Properties predicted by machine learning for possibly hypothetical materials (not calculations)

Compound	Symmetry	System	Theory	Adsorption energy of atomic hydrogen at the GGA-RPBE level [eV]
Ti2Zr2Sc	P4/mbm	(100) surface plane	ML-RPBE	-0.87